# Output of a DFT surrogate for real and hypothetical materials

Formula  Functional  Remark  Schottky barrier to the conduction band [eV]
film of NbB2 on O-terminated diamond (111)  ML-r2SCAN with HSE06 band edges  this method failed a lab check  3.86
film of TaNi3 on AlGaSb2 (110)  ML-r2SCAN with HSE06 band edges  this method failed a lab check  0.41
film of Ta5As4 on AlGaN2 (000-1)  ML-r2SCAN with HSE06 band edges  this method failed a lab check  1.92
film of Pt2Si on Ge (001)  ML-r2SCAN with HSE06 band edges  this method failed a lab check  0.65
ScRu on Si(111)  ML-r2SCAN with HSE06 band edges  this method failed a lab check  0.31
film of TiB2 on GaAs (110)  ML-r2SCAN with HSE06 band edges  this method failed a lab check  0.44
film of ScSe on GaP (110)  ML-r2SCAN with HSE06 band edges  this method failed a lab check  1.23
NbB on Ga2AsP(110)  ML-r2SCAN with HSE06 band edges  this method failed a lab check  0.97
film of Au3In on O-terminated diamond (110)  ML-r2SCAN with HSE06 band edges  this method failed a lab check  3.19
film of HfNi2Ga on Si (001)  ML-r2SCAN with HSE06 band edges  this method failed a lab check  0.40
film of HfC on Si (111)  ML-r2SCAN with HSE06 band edges  this method failed a lab check  0.35
film of ErAu2 on ZnO (000-1)  ML-r2SCAN with HSE06 band edges  this method failed a lab check; 4f levels left out  0.13
film of Mo5Si3 on ZnO (000-1)  ML-r2SCAN with HSE06 band edges  this method failed a lab check  -0.08
film of YNi on CdTe (001)  ML-r2SCAN with HSE06 band edges  this method failed a lab check  0.08
film of YSn3 on 6H-SiC (0001)  ML-r2SCAN with HSE06 band edges  this method failed a lab check  1.10
film of Ti3Rh5 on GaAs (110)  ML-r2SCAN with HSE06 band edges  this method failed a lab check  0.55
film of ScNi on BeTe (110)  ML-r2SCAN with HSE06 band edges  this method failed a lab check  1.26
film of Ti3Sb on O-terminated diamond (111)  ML-r2SCAN with HSE06 band edges  this method failed a lab check  3.21
film of ScRu on Si (001)  ML-r2SCAN with HSE06 band edges  this method failed a lab check  0.24
film of ScPd3 on AlSb (001)  ML-r2SCAN with HSE06 band edges  this method failed a lab check  0.92
film of ZrSi2 on AlGaN2 (10-10)  ML-r2SCAN with HSE06 band edges  this method failed a lab check  1.49
film of IrSi on ZnO (000-1)  ML-r2SCAN with HSE06 band edges  this method failed a lab check  0.21
film of ZrPd3 on AlAs (110)  ML-r2SCAN with HSE06 band edges  this method failed a lab check  0.86
film of Ti5Ge3 on 3C-SiC (001)  ML-r2SCAN with HSE06 band edges  this method failed a lab check  0.37
CaGe on AlGaAs2(110)  ML-r2SCAN with HSE06 band edges  this method failed a lab check  0.71
ErSi on Ge(110)  ML-r2SCAN with HSE06 band edges  this method failed a lab check; 4f levels left out  0.53
film of InP3 on 4H-SiC (0001)  ML-r2SCAN with HSE06 band edges  this method failed a lab check  0.77
film of InBi on BP (110)  ML-r2SCAN with HSE06 band edges  this method failed a lab check  1.43
TaRu on GaN(0001)  ML-r2SCAN with HSE06 band edges  this method failed a lab check  0.80
film of MgPd on SiGe (001)  ML-r2SCAN with HSE06 band edges  this method failed a lab check  0.65
film of YPd3 on β-Ga2O3 (100)  ML-r2SCAN with HSE06 band edges  this method failed a lab check  0.25
film of NbAl3 on c-BN (001)  ML-r2SCAN with HSE06 band edges  this method failed a lab check  3.02